# Predictions of a model fitted to DFT for materials that may not exist

Calculations on Ga6Ge5Mo2PdO24 in P-1, no. 2 with ML-r2SCAN+U+rVV10 yield an electron effective mass of 6.7 m_e.
With ML-r2SCAN+rVV10, we obtain for C20H13FSe5 in P-1 an electron effective mass of 3.5 m_e.